Surrogate-model predictions

I4/mmm K2UO4(001) on a P42/mnm MgF2(100) substrate
functional: estimated r2SCAN+rVV10
work of separation (WoS): 0.28 J/m²

P-3m1 PtTe2(0001) on a P6/mmm TaB2(10-12) substrate
functional: estimated r2SCAN+rVV10
work of separation (WoS): 1.58 J/m²